# Properties predicted by machine learning for known or invented materials (not calculations)

With ML-r²SCAN, we obtain for amorphous SiYTiOx (Si:Y:Ti = 67:24:9) (remark: a learned potential made the glass) an E_form of -3.14 eV/atom.
Calculations on the (0001) surface of Pd1 Te5 [P-3m1] with ML-r²SCAN yield a vacuum work function of 4.76 eV.
Calculations on As2 Mn1 Tc1 [Pmn21] with ML-GW (G0W0@HSE06) yield a predicted bandgap energy of 0.20 eV.
Calculations on migration of the yttrium interstitial in Au2 Y3 [R-3] (path: the easiest) with ML-r²SCAN on a learned potential's paths yield an activation barrier for hopping of 0.57 eV.
Calculations on amorphous Cu–C–H (44 at.% Cu, 50 at.% C and 6 at.% H, 2.449 g/cm3) with ML-r²SCAN+rVV10 (remark: a learned potential made the glass) yield an E_form of 0.46 eV/atom.
Calculations on Cd1 S2 Sr1 [R-3m] with ML-r²SCAN+rVV10 yield a formation energy of -1.58 eV/atom.
Calculations on B1 Ir6 Ti2 [R-3c] with ML-r²SCAN yield a formation energy of -0.70 eV/atom.
Calculations on Ca5Zn12RhSb12 [P-31m] with ML-HSEsol yield a predicted bandgap energy of 0.00 eV.
Calculations on Hg2 S1 [Pn-3m] with ML-r²SCAN+U+rVV10 yield a shear modulus of 5.7 GPa.
Calculations on N3 Si2 Y1 [P-31m] with ML-r²SCAN yield a formation energy of -1.28 eV/atom.
Calculations on the (001) surface of La1 Lu1 O4 Rb2 [P2/m] with ML-r²SCAN+rVV10 yield a γ_surf of 0.63 J m-2.
With ML-r²SCAN, we obtain for the (231) surface of Ti1 Zr3 [P42/n] a vacuum work function of 3.63 eV.
Calculations on the (10-10) surface of La1 Pt2 Ti3 [P-3m1] with ML-r²SCAN yield a vacuum work function of 3.14 eV.
Calculations on the PbTiO3/K0.5Ag0.5SbO3 interface (substrate: AgNbO3(001)) with an ML model of a dielectric-dependent hybrid + SOC (remark: this method failed a lab check) yield a valence band step from the second layer to the first layer of 0.69 eV.
Calculations on Ag1 Sc2 [P4/mmm] with ML-r²SCAN yield an electrical resistivity at 300 K of 33.1 micro-ohm cm.
Calculations on the (101) surface of Ir9 Rh1 W2 [P4/mmm] with ML-r²SCAN yield a vacuum work function of 4.86 eV.
With ML-r²SCAN, we obtain for Ge20 Si10 Sn1 [P21] (temperature: 300) an average lattice thermal conductivity κL at 300 K without isotope scattering (Boltzmann transport equation, r2SCAN) of 23.0 W/m-K.
Calculations on the (001) surface of Cu3 Lu1 O6 [C2/m] with ML-r²SCAN yield an ionisation energy of 6.91 eV.
Calculations on Ag6 F10 Pt1 S1 [P-6m2] with ML-r²SCAN yield a formation energy of -1.23 eV/atom.
With ML-r²SCAN, we obtain for Si3 Ti7 [I4] a formation energy of -0.60 eV/atom.
Calculations on Al1 Au28 In6 Mg3 Sr1 [I4/mmm] with ML-HSE06 yield a predicted bandgap energy of 0.00 eV.
Calculations on the neutral hafnium vacancy (V_{Hf}) in Hf8 N2 O1 [C2/m] (Hf-rich regime) with ML-r²SCAN yield a defect formation energy of 2.92 eV.
Calculations on a CuTe (001)/GeS (001) stack, coincidence cell 3 with ML-r²SCAN+rVV10 with HSE06 band edges (remark: this method failed a lab check) yield an n-type Schottky barrier of 1.32 eV.
Calculations on ZnS0.25Se0.75/Hg0.5Zn0.5S0.3125Se0.6875 on GaAs(110) with ML-HSE06 + SOC (remark: this method failed a lab check) yield a conduction band step from the first layer to the second layer of -1.01 eV.
With ML-HSE06, we obtain for the niobium vacancy (V_{Nb}) in La3 Nb1 O7 [I41/amd] (remark: further charges may be stable) a (-/0) thermodynamic transition level above the valence band edge of 1.52 eV.
With ML-r²SCAN+rVV10, we obtain for P43212 ZnP2(001) on P42/mnm CoF2(100) (remark: this method failed a lab check) a work of separation W_sep of 0.64 J m-2.
With ML-r²SCAN+rVV10, we obtain for Cl12 In1 Y7 [R3m] a predicted bandgap energy of 0.33 eV.
Calculations on a MoSi2 (001)/PtS2 (0001) stack with ML-r²SCAN+rVV10 with HSE06 band edges (remark: this method failed a lab check) yield an n-type Schottky barrier of 0.51 eV.
Calculations on KCl (100) on ScTaO4 (010) with ML-r²SCAN+rVV10 (remark: this method failed a lab check) yield a work of separation W_sep of 0.48 J m-2.
With ML-r²SCAN, we obtain for Ba12InSn3P3O30 [Pmn21] (at 300 K) an isotopically pure lattice thermal conductivity of 0.81 W/m-K.
With ML-r²SCAN+rVV10, we obtain for I41/amd Sn(101) on Ia-3 In2O3(100) (remark: this method failed a lab check) a work of separation W_sep of 1.59 J m-2.
With ML-r²SCAN+rVV10 with HSE06 band edges, we obtain for Cmcm InI(111) on Ama2 Sr2SnS4(010) a valence band step from the substrate to the film of 1.54 eV.